{"formula": "HgSnBi₂", "sg": "P4/mmm", "xc": "ML-r2SCAN+rVV10", "plasma frequency [eV]": 8.31}
{"formula": "TiIn₁₅Ag₄", "sg": "P4/mmm", "xc": "ML-r2SCAN+rVV10", "plasma frequency [eV]": 4.91}
{"formula": "Co₂CuGe", "sg": "I4/mmm", "xc": "ML-r2SCAN", "plasma frequency [eV]": 4.21}
{"formula": "Y6Rh2In", "sg": "P-31m", "xc": "ML-r2SCAN", "plasma frequency [eV]": 2.14}
{"formula": "ordered LaCu₂Sn₁.₅Ge₀.₅", "sg": "P-4m2", "xc": "ML-r2SCAN", "plasma frequency [eV]": 4.40}
{"formula": "Hf₁₂MnCu₃Pt₂Au₃", "sg": "P-4m2", "xc": "ML-r2SCAN", "plasma frequency [eV]": 2.53}
{"formula": "ZrHSe", "sg": "Cm", "xc": "ML-r2SCAN+rVV10", "plasma frequency [eV]": 0.83}
{"formula": "Sr13Pd2", "sg": "P-1", "xc": "ML-r2SCAN", "plasma frequency [eV]": 1.94}
{"formula": "SnRhGe₂", "sg": "Pbam", "xc": "ML-r2SCAN", "plasma frequency [eV]": 3.73}
{"formula": "CrFe₄Pd₁₅", "sg": "P-3m1", "xc": "ML-r2SCAN", "plasma frequency [eV]": 4.18}
{"formula": "Sr8ZnGa2", "sg": "C2/m", "xc": "ML-r2SCAN", "plasma frequency [eV]": 1.48}
{"formula": "CaMgIn", "sg": "Pnma", "xc": "ML-r2SCAN", "plasma frequency [eV]": 3.54}
{"formula": "ZrGaGe", "sg": "I4₁/amd", "xc": "ML-r2SCAN", "plasma frequency [eV]": 4.83}
{"formula": "Gd₃Ir₂NO₁₁", "sg": "Imm2", "xc": "ML-r2SCAN+U", "plasma frequency [eV]": 0.90}
{"formula": "LiCeB10", "sg": "P31m", "xc": "ML-r2SCAN", "plasma frequency [eV]": 1.59}
{"formula": "CaY₁₅Si₁₆", "sg": "Cmm2", "xc": "ML-r2SCAN", "plasma frequency [eV]": 2.45}